Surrogate-model predictions for real and hypothetical materials (not simulated directly)

non-crystalline S₀.₆Ta₀.₃Se₀.₁
functional: ML-r2SCAN+rVV10
remark: a learned potential made the glass
mass density: 6.4 g/cm^3

CaNbGa₂Sn₁₄ (P4/mmm, No. 123)
functional: ML-r²SCAN
electron-phonon resistivity at 300 K: 67 μΩ cm

In₈B (I4/mmm, No. 139), (301) facet
functional: ML-r2SCAN+rVV10
E_vac − E_F: 4.0 eV

largely disordered AlBa on amorphous Al2O3
functional: ML-r²SCAN
remark: a learned potential made the glass
unrelaxed interfacial separation energy per unit area: 2.1 J/m²

amorphous SiO₂/HfO₂ with a mixed-oxide dipole layer (75% Mg, 25% Tl)
functional: ML-r²SCAN
remark: a learned potential made the glass; this method failed a lab check; the HfO2 is largely crystalline
threshold voltage shift: -0.61 V

Ba4Eu5Al3Si4 (P4/mmm)
functional: ML-r²SCAN
predicted E_g: 0.0 eV

Y2W3O12 (Pbcn), I on O's site
functional: ML-HSE
remark: further charges may be stable
(+1/0) CTL above the VBM: 4.2 eV

CaFe₂GeC (Cmcm, No. 63)
functional: ML-r²SCAN
bulk elastic modulus: 105 GPa

Cr₃F₈ (P2₁/c, No. 14)
functional: ML-r2SCAN+U
formation enthalpy: -2.9 eV/atom

SrGeAs₈O₁₂F₆ (P2/m, No. 10), (001) facet
functional: ML-r²SCAN
ionization energy: 6.5 eV

anatase-structured TiO₂(101)/La(111) interface
functional: ML-r2SCAN+rVV10 with HSE06 band edges
n-type Schottky barrier height: 0.1 eV

ordered Na₃Sr₀.₅Ca₁.₅PaO₆ (P2₁, No. 4)
functional: ML-r²SCAN
effective mass of a hole (m*_h): 4 mₑ